Read every value below as a machine-learned estimate of what the stated method would give, not as a calculation or measurement. Some random noise has been added.

For the nearest-neighbour configuration of one Cr atom adsorbed on the sheet and substitutional Sb on the S site in 1L molybdenum disulfide, surrogate HSE06 gives the neutral-pair binding energy (positive when the pair is more stable than its separate neutral parts) as 1.4 eV.
Result for Ni on Be's site next to Y on Be's site in wurtzite BeO (P63mc), surrogate HSE06 level, binding energy of the complex (positive if bound) for neutral pair from neutral constituents: about 1.7 eV.
Estimated pair binding energy (energy of the isolated neutral defects minus that of the neutral pair) for Br at a site normally held by S immediately neighbouring the O-on-S substitution in 1L tungsten disulfide (surrogate HSE06): 0.56 eV.
Next is P on B's site next to interstitial Fe in cubic BAs (F-43m), where surrogate HSE06 puts the pair binding energy (positive = bound) for neutral pair from neutral constituents at about 1.0 eV.
Checked the surrogate HSE06 pair binding strength (energy by which the neutral pair lies below its separate neutral constituents) for one H atom adsorbed on the sheet and Mo at a site normally held by W on neighbouring sites in 1L tungsten diselenide and got 1.7 eV.
Based on surrogate HSE06, the Eb (neutral defects, positive if bound) for a vacancy of W next to P on W's site in 2H-WSe2 (P63/mmc) is estimated at 0.0 eV.
What does surrogate HSE06 give for the binding energy E_b (neutral defects, isolated defects minus complex) of a bismuth-for-oxygen substitution adjacent to a gold-for-hafnium substitution in ordered Hf0.5Zr0.5O2 (#7, ordered alloy)? 4.27 eV.
Here the E_b (neutral pair from neutral constituents, energy cost of separating the pair) for calcium at the indium position neighboring interstitial tungsten in InP is given by surrogate HSE06 as 2.3 eV.
Next is a complex of substitutional Cu on the In site and substitutional Ti on the In site in bixbyite In$_2$O$_3$ (Ia$\bar{3}$, cubic), where surrogate HSE06 puts the binding energy (positive if they attract) (between neutral defects) at about 1.9 eV.
Applied to Se on N's site next to Zr on B's site in BN (F-43m), surrogate HSE06 gives the binding energy for neutral defects (positive means attraction) as -0.5 eV.
Note on N at the O position adjacent to H at the O position in α-quartz germania: pair binding energy (energy cost of separating the pair) for neutral defects with surrogate HSE06 is 1.04 eV.
At the surrogate HSE06 level, the binding energy of the complex (positive = bound) for neutral pair from neutral constituents for As on O's site next to interstitial Mo in HfO2 (Pca21) is about 4.3 eV.
The table lists the surrogate HSE06 pair binding energy (isolated defects minus complex) for neutral defects for an Al vacancy complexed with a Fe interstitial defect in AlN as about 9.21 eV.
The surrogate HSE06 Eb for neutral pair from neutral constituents (isolated defects minus complex) for a palladium–iron defect pair (Pdᵢ–Feᵢ) in cuprite Cu₂O is 2.15 eV.
Evaluating the binding energy of the complex (energy cost of separating the pair) for neutral pair from neutral constituents for a Br dopant on an O site next to an Al dopant on a Mg site in B1 MgO with surrogate HSE06 gives 0.28 eV.
We report the surrogate HSE06 binding energy of the complex (neutral pair from neutral constituents, positive means attraction) for interstitial tantalum paired with oxygen-site silicon in rhombohedral LAO as 5.34 eV.
The binding energy of the complex (isolated defects minus complex) for neutral defects for the sulfur–vacancy complex ($\mathrm{S_{i}}$–$\mathrm{V_{O}}$) in C-type Sc$_2$O$_3$, according to surrogate HSE06, is 7.53 eV.
